crystal; method; remark; n-SBH [eV]
hexagonal LaCu2(10-11) contact to silicon carbide (110) [F-43m]; ML-r2SCAN+rVV10 with HSE06 band edges; this method failed a lab check; 0.72
tetragonal tungsten monoboride (001) contact to tetragonal thorium silicate (100); ML-r2SCAN+rVV10 with HSE06 band edges; this method failed a lab check; 2.63
cubic TiTc(100) contact to rhombohedral GST124(0001); ML-r2SCAN+rVV10 with HSE06 band edges; this method failed a lab check; 0.03
Fm-3m LaBi(100) on F-43m GaP(110); ML-r2SCAN+rVV10 with HSE06 band edges; this method failed a lab check; 1.13